Machine-learning estimates, not calculations

According to ML-predicted HSE06, the Zr_Hf substitutional defect paired with one Fe atom in an interstitial position at nearest-neighbour distance in monoclinic HfO2 has a binding energy of the pair in charge state -1 of 0.23 eV.
According to ML-estimated HSE06, the 1NN complex of Mg substituting for Ga with the Cd_Ga substitutional defect in beta-Ga2O3 [C2/m] has a binding energy (positive if they attract) (between neutral defects) of 0.41 eV.
At the ML-estimated HSE06 level, the Li_Ti-V_Ti pair in anatase (TiO2) shows a binding energy for Li_Ti(-3) + v_Ti(-4) → Li_Ti–v_Ti(-7) of -0.83 eV.
According to ML-r2SCAN, interstitial Ge atoms, q = +4 in ZnSe (zinc-blende) has a migration energy of 1.74 eV.
At the estimated HSE06 level, the Al_B-Ga_B complex in BN [F-43m] shows an energy lowering upon pairing, Al_B(0) + Ga_B(-1) → Al_B–Ga_B(-1) of -0.12 eV.
According to ML-predicted HSE06, interstitial Cl next to interstitial H in zinc-blende GaAs has a binding energy at E_F = mid-gap of 1.03 eV.
According to surrogate HSE06, a complex of an As_O substitution and a K_Si substitution in α-quartz SiO2 (remark: shallow levels aren't counted) has a ε(-1/-2) − E_V of 4.81 eV.
At the ML-HSE06 level, In on the Ge sublattice as a nearest neighbour of B occupying one Ge site in rutile GeO2 [P42/mnm] shows a charge-neutral pair binding energy of 1.15 eV.